Estimates for ideal, clean interfaces

| crystal | theory | remark | separation work [J m⁻²] |
|---|---|---|---|
| CuSe2(101) on a TiW(100) [bcc (100)] substrate | estimated r2SCAN+rVV10 | - | 4.62 |
| Ge(111) on an AlAs(111)B substrate | estimated r2SCAN+rVV10 | - | 1.58 |
| I41md TaP(001) on I4/mmm Pt2Si(112) | estimated r2SCAN+rVV10 | - | 4.27 |
| Zr3AlN(001) on a BeTe(110) substrate | estimated r2SCAN+rVV10 | this method failed a lab check: work of separation | 1.26 |